ML-r2SCAN predicts that CuBO₂ (Fddd) (T/K = 300) has an isotopically pure lattice thermal conductivity of 6.6 W m-1 K-1.
ML-r2SCAN predicts that a K₂GaAlTe₄(001) slab (C2) has a surface formation energy of 0.17 J/m2.
ML-DD-RSH-CAM predicts that a Li-on-Cd substitution (Li_Cd) in Ag₂CdSiTe₄ (I4̄2m) (remark: further charges may be stable) has a transition level ε(0/−) measured from the VBM of 0.02 eV.
ML-r2SCAN with HSE06 band edges predicts that HfZn2 on AlGaN2(0001) (remark: this method failed a lab check) has a Schottky barrier height for electrons of 0.87 eV.
ML-r2SCAN+rVV10 predicts that non-crystalline Hf₀.₅₅Ta₀.₂₁Zr₀.₂₁La₀.₀₃O₂.₀₉ (remark: a learned potential made the glass) has a mass density of 8.26 g/cm^3.
ML-r2SCAN predicts that a-Co₀.₇₅Ca₀.₁₈C₀.₀₇ (remark: a learned potential made the glass) has a ΔEf of 0.15 eV/atom.
ML-HSE06 with spin–orbit coupling gives the junction between GaAlP (Ga content 31.25%) and ZnSSe (Se content 18.75%) on Al₀.₆₈₇₅Ga₀.₃₁₂₅P(001) (remark: this method failed a lab check) a valence band step from the second layer to the first layer of 0.54 eV.
ML-HSE06 predicts that YbBiBr₂Cl₂F₂ (C2/m) has a predicted band gap of 2.72 eV.
ML-r2SCAN with hybrid band edges gives the a-La₀.₇Al₀.₃O₁.₅/3C-SiC heterojunction (remark: a learned potential made the glass; this method failed a lab check) an electron barrier height of 3.05 eV.
ML-HSE06 predicts that GeTcO₄ (P2/c) has a predicted band gap of 2.88 eV.
ML-r2SCAN with HSE06's shift predicts that non-crystalline Al₀.₄₅Ta₀.₄₁Zr₀.₁₄O₁.₉₈ (remark: a learned potential made the glass; this method failed a lab check) has a predicted optical band gap Eg from the Tauc plot of 4.91 eV.
ML-r2SCAN on a learned potential's paths predicts that C diffusion via vacancies in Re₈Pd₁₀W₁₂C₅ (Fd3̄m) (path: the easiest) has a barrier height for migration of 3.27 eV.
ML-r2SCAN predicts that AgCd₄P₁₁ (F4̄3m) has a high-frequency dielectric constant ε∞ of 11.8.
ML-r2SCAN+rVV10 gives LaSnTe₃ (C2/m) an electron effective mass m* of 0.40 m0.
ML-r2SCAN gives Be12Al6Fe6Ir (P-3m1) an E_form of -0.20 eV/atom.
ML-r2SCAN gives Ca2CdPt4Sb3 (P-4m2) a bare plasma frequency ωpl of 4.32 eV.
ML-HSE06 gives non-crystalline Y₀.₄₅Si₀.₃₅Mg₀.₂O₁.₅₇ (remark: a learned potential made the glass) a predicted Eg including tail states of 5.47 eV.
ML-r2SCAN gives NaSrP (F4̄3m) a predicted band gap of 1.93 eV.
ML-r2SCAN gives a (001) slab of Sb₅O₆(PO₄) (P2₁2₁2₁) a surface formation energy of 0.28 J/m2.
ML-HSE06 gives K₂₃Ge₁₂ClO₃₆ (P1) an E_form of -1.78 eV/atom.
ML-r2SCAN+rVV10 with HSE06 band edges predicts that a film of rhombohedral Ca₂PI(0001) on cubic BP(110) has a valence band step from the substrate to the film of 0.12 eV.
ML-r2SCAN with HSE06 band edges predicts that Y₅Ge₃ deposited on ZnO(0001) (remark: this method failed a lab check) has a Schottky barrier height for electrons of -0.48 eV.
ML-r2SCAN+rVV10 gives a Fe₃Co₇(001) slab (C2/m) an electron work function of 4.27 eV.
ML-r2SCAN predicts that a V₆GaIn(134̄1) slab (R3̄) has an electron work function of 4.09 eV.
ML-r2SCAN gives a BaPd₄Te₂(201) slab (P4₂/mnm) a surface formation energy of 0.70 J/m2.
ML-r2SCAN predicts that LiAg₂Sn (P2₁) has a bare plasma frequency ωpl of 4.24 eV.
ML-r2SCAN predicts that Cs₂SbF₅ (Cmcm) has a modulus of rigidity (G) of 8.7 GPa.
ML-r2SCAN predicts that the (210) surface of BiPdTe (P213) has a surface formation energy of 0.58 J/m2.
ML-r2SCAN+rVV10 predicts that AuTa2F12 (P-1) has a hole effective mass mp* of 36 m0.
ML-r2SCAN+rVV10 predicts that an AlCrIn₈Se₈(010) slab (Ama2) has an electron work function of 4.41 eV.
ML-r2SCAN predicts that non-crystalline Ti₀.₆₄Si₀.₂₈Ta₀.₀₅La₀.₀₃O₂.₀₁ (remark: a learned potential made the glass) has a formation energy E_f of -2.93 eV/atom.
ML-r2SCAN gives Pb₂Re₂O₇ (Fd3̄m) a bare plasma frequency ωpl of 1.91 eV.